Learned estimates of DFT results for possibly hypothetical materials (not simulated directly)

[ML-r2SCAN+rVV10] LaGa₂ (0001) with a Zr₂N₂S (0001) overlayer (remark: this method failed a lab check): work of separation = 2.12 J m⁻²
[ML-r2SCAN with HSE06's shift] amorphous Y46Al33Sn21 oxide (remark: a learned potential made the glass; this method failed a lab check): predicted band gap energy by the Tauc method = 4.38 eV
[an ML model of a dielectric-dependent hybrid + SOC] CaHf₀.₂₅Sn₀.₇₅O₃/PbZr₀.₅Ti₀.₅O₃ interface on Sr₀.₅Pb₀.₅SnO₃(001) (remark: this method failed a lab check): band offset CBM(PbZr₀.₅Ti₀.₅O₃) − CBM(CaHf₀.₂₅Sn₀.₇₅O₃) = -0.64 eV
[ML-r2SCAN+rVV10 with HSE06 band edges] single-layer phosphorene in contact with TaS₂ (remark: this method failed a lab check): Schottky barrier to the conduction band = 1.36 eV
[ML-r2SCAN+U and PBEsol+U] PdAlTaO₆ in P4₂nm, tetragonal: εs = 19.3
[ML-r2SCAN+U and HSE06] Ba₂CoTaO₆ in P2₁/m, monoclinic: electronic dielectric constant = 4.81
[ML-r2SCAN+rVV10 with HSE06 band edges] CdBr₂ (0001) [4H polytype]/PbF₂ (111) heterostructure: band offset VBM(CdBr₂) − VBM(PbF₂) = -0.52 eV
[ML-r2SCAN+U] GdTiTaO₆ in P312, trigonal: hole effective mass = 2.31 mₑ
[ML-r2SCAN] Be₂Nb₂Bi₉Ir₃ in P6₃/mmc, hexagonal: ρ(300 K) = 93 μΩ cm
[ML-HSE06] Pr2Ti2O7 in Cmc21, (100) surface, from the bulk band edges (remark: 4f levels left out): ionization potential = 6.29 eV
[ML-r2SCAN with HSE06 band edges] Bi₃InO₆ in R-3, rhombohedral, nitrogen on the oxygen site, in the growth environment that most promotes this defect (remark: further charges may be stable): E_form (EF at midgap) = 2.54 eV
[ML-r2SCAN] AlTaO₄ in I4₁md, tetragonal, (100) surface plane, from the bulk band edges: ionization potential = 7.86 eV